Provenance: each value below was estimated by a machine-learned model emulating the named method, and none was calculated or measured. Some random noise has been added.

The table lists the surrogate HSE06 binding energy (energy released when two neutral defects form a neutral pair) for an interstitial Mo atom and a vacancy left by a missing Mo atom on neighbouring sites in MoS2 (P63/mmc) as 6.78 eV.
If surrogate HSE06 is used for the first-neighbour pair formed by the Zr_Te substitutional defect and an extra Fe atom on the monolayer in monolayer MoTe2, the resulting pair binding energy (energy of the isolated neutral defects minus that of the neutral pair) is 1.63 eV.
Based on surrogate HSE06, the binding energy (drop in energy from two distant neutral defects to one neutral pair) for a pair of adjacent defects in anatase TiO2 comprising Cl on the O sublattice and Sb on the O sublattice is estimated at about 2.3 eV.
When quartz-type GeO2 in which a single Ge vacancy has captured the Co interstitial is treated with surrogate HSE06, the neutral complex binding energy is 9.3 eV.
Checked the surrogate HSE06 pair dissociation energy (energy needed to split the neutral pair into isolated neutral defects) for a complex of Pt on the Ga sublattice and a single Pt atom replacing Ga at nearest-neighbour separation in β-Ga2O3 and got -0.1 eV.
For Mo substituting for Zn with a single Pt interstitial as its nearest neighbour in wurtzite ZnO, the neutral-pair binding energy expected from surrogate HSE06 is 1.60 eV.
Entry for substitutional Ru on the Ce site and the Mn_i defect on neighbouring sites in CeO2: surrogate HSE06 defect-pair binding energy (all species neutral, positive for attraction) = 3.47 eV.
The surrogate HSE06 number for the defect-defect binding energy of a single Se atom replacing P in the first coordination shell of a single Ni interstitial in zinc-blende InP (remark: all defects neutral) is about 0.4 eV.
The surrogate HSE06 result for the defect-defect binding energy of a single Re atom replacing In directly beside Y occupying one In site in InP (remark: all defects neutral) is 0.4 eV.
